Estimates for ideal, clean interfaces

Formula & Functional & Remark & Work of separation [J m-2] \\
\hline
Pt(001)/ε-TaN-structured TaN(11−20) stack & estimated r2SCAN+rVV10 & this method has passed no lab check, and failed one on pairs that react & 2.48 \\
tetragonal Ga2AsP(001) [zincblende (100)]/cubic GaAs(110) stack & estimated r2SCAN+rVV10 & - & 0.93 \\
tetragonal Nb3Si(100)/CsCl-type HoMg(100) stack & estimated r2SCAN+rVV10 & - & 3.15 \\
Pm-3m NiAl(110) on P4/nmm BiOBr(001) & estimated r2SCAN+rVV10 & this method failed a lab check: work of separation & 0.27 \\
monoclinic Pt5Se4(001)/distorted antiperovskite Ca3AsN(100) stack & estimated r2SCAN+rVV10 & this method failed a lab check: work of separation & 1.53 \\
orthorhombic LaBO3(100)/orthorhombic Cs2Se3(010) stack & estimated r2SCAN+rVV10 & - & 0.41 \\
P63/mmc Ti2GaC(0001) on Pm-3m RuAl(111) & estimated r2SCAN+rVV10 & - & 5.03 \\
hexagonal YSi2(10-10)/body-centered cubic Na(100) stack & estimated r2SCAN+rVV10 & - & 0.97 \\
orthorhombic IrSi(011)/orthorhombic NiSi(001) stack & estimated r2SCAN+rVV10 & - & 3.21 \\
cubic HfO2(110)/orthorhombic Pb3O4(100) stack & estimated r2SCAN+rVV10 & - & 1.02 \\
tetragonal TaMoN(001)/tetragonal Sn(110) stack & estimated r2SCAN+rVV10 & - & 1.31 \\
cubic CsPbCl3(100)/tetragonal SrMoO4(001) stack & estimated r2SCAN+rVV10 & - & 0.59 \\
I-4 Ni3P(100) on Pmn21 Te2SO7(010) & estimated r2SCAN+rVV10 & this method failed a lab check: work of separation & 0.59 \\
Al(111)/α-cristobalite-structured SiO2(101) stack & estimated r2SCAN+rVV10 & this method failed a lab check: a work of adhesion's change between two substrates & 0.26 \\
RuAl(110)/N-terminated Ta2N(0001) stack & estimated r2SCAN+rVV10 & this method has passed no lab check, and failed one on pairs that react & 2.86 \\
D019 Ti3Al(20-21)/hexagonal WC(11-20) stack & estimated r2SCAN+rVV10 & - & 5.51 \\
cubic PrB6(111)/cubic LaS(100) stack & estimated r2SCAN+rVV10 & - & 1.21 \\
P63/mmc AlTi4N3(0001) on Pnma GdAlO3(110) & estimated r2SCAN+rVV10 & this method failed a lab check: work of separation & 2.38 \\
Fm-3m CoSi2(110) on P63/mmc Nb2GaC(10-10) & estimated r2SCAN+rVV10 & - & 2.18 \\
orthorhombic Y4C5(110)/tetragonal CoPt(001) stack & estimated r2SCAN+rVV10 & - & 3.07 \\
α-Co2Si(101)/body-centered cubic Na(110) stack & estimated r2SCAN+rVV10 & - & 1.58 \\
P63/mmc Ti(10-10) on I4/mmm NbPd3(112) & estimated r2SCAN+rVV10 & - & 4.57 \\
cubic ScSb(100)/tetragonal Mo3B2(201) stack & estimated r2SCAN+rVV10 & - & 2.24 \\
tetragonal Y2BiO2(101)/hexagonal ZrB2(11-20) stack & estimated r2SCAN+rVV10 & - & 1.79 \\